Surrogate-model predictions

| Compound | Method | Remark | Work of separation [J/m²] |
|---|---|---|---|
| Mg(10-10) [P63/mmc] deposited on NdMg2(100) [Fd-3m] | ML-predicted r2SCAN+rVV10 | - | 1.56 |
| NbGe2(10-11) [P6222] deposited on InSe(0001) [R3m] | ML-predicted r2SCAN+rVV10 | this method failed a lab check: work of separation | 0.44 |
| Co(111) [Fm-3m] deposited on CuAlS2(101) [I-42d] | ML-predicted r2SCAN+rVV10 | this method failed a lab check: work of separation | 1.61 |
| WC(10-10) [P-6m2] deposited on ZrO2(110) [P21/c] | ML-predicted r2SCAN+rVV10 | this method failed a lab check: work of separation | 1.3 |
| PtCoO2(01-12) [R-3m] deposited on Ti2N(110) [P42/mnm] | ML-predicted r2SCAN+rVV10 | - | 4.45 |
| Al(111) bonded to Sc-terminated aluminium diboride-structured ScB2(11−21) | ML-predicted r2SCAN+rVV10 | this method has passed no lab check, and failed one on pairs that react | 1.97 |
| P63/mmc Ta2GaC(0001) on Fd-3m Si(110) | ML-predicted r2SCAN+rVV10 | this method failed a lab check: work of separation | 4.24 |
| Ga(010) on PbO(001) (litharge structure) | ML-predicted r2SCAN+rVV10 | this method failed a lab check: a work of adhesion's change between two substrates | 0.43 |
| WN(0001) [P-6m2] deposited on Mg2Sn(110) [Fm-3m] | ML-predicted r2SCAN+rVV10 | this method failed a lab check: work of separation | 2.89 |
| Cu3Au(111) bonded to Si-terminated W5Si3-structured Mo5Si3(110) | ML-predicted r2SCAN+rVV10 | this method has passed no lab check, and failed one on pairs that react | 2.68 |
| SiO2(100) [P41212] deposited on SrGd2O4(001) [Pnma] | ML-predicted r2SCAN+rVV10 | - | 2.53 |
| ZrO2(111) [Fm-3m] deposited on CaIr2P2(0001) [P3221] | ML-predicted r2SCAN+rVV10 | - | 1.1 |
| Pm-3m SrTl(111) on R-3m Sr3V2O8(0001) | ML-predicted r2SCAN+rVV10 | this method failed a lab check: work of separation | 1.46 |
| ZrPtGe(001) [Pnma] deposited on ZnS(111)A [F-43m] | ML-predicted r2SCAN+rVV10 | this method failed a lab check: work of separation | 1.75 |
| HfH2(101) [I4/mmm] deposited on Mg(0001) [P63/mmc] | ML-predicted r2SCAN+rVV10 | - | 1.57 |
| W(110) [Im-3m] deposited on Ba2Nb5O9(001) [P4/mmm] | ML-predicted r2SCAN+rVV10 | - | 1.95 |
| P63/mmc NbSe2(0001) on F-43m TiNiSn(100) | ML-predicted r2SCAN+rVV10 | this method failed a lab check: work of separation | 1.57 |
| Pb(001) bonded to β-YF3-structured YF3(111) | ML-predicted r2SCAN+rVV10 | this method failed a lab check: a work of adhesion's change between two substrates | 0.31 |
| TaC(100) [Fm-3m] deposited on Al(110) [Fm-3m] | ML-predicted r2SCAN+rVV10 | - | 1.68 |
| ScRh3(100) [Pm-3m] deposited on NdZn(100) [Pm-3m] | ML-predicted r2SCAN+rVV10 | - | 4.06 |
| P63/mmc Be(10-10) on Fm-3m Xe(111) | ML-predicted r2SCAN+rVV10 | this method failed a lab check: work of separation | 0.2 |
| SrCuAs(11-20) [P63/mmc] deposited on AgGaTe2(101) [I-42d] | ML-predicted r2SCAN+rVV10 | - | 1.03 |
| Mo2N(001) [I41/amd] deposited on SrIn2O4(001) [Pnma] | ML-predicted r2SCAN+rVV10 | this method failed a lab check: work of separation | 2 |
| Al(111) bonded to antifluorite-structured Na2O(111) | ML-predicted r2SCAN+rVV10 | this method failed a lab check: a work of adhesion's change between two substrates | 0.39 |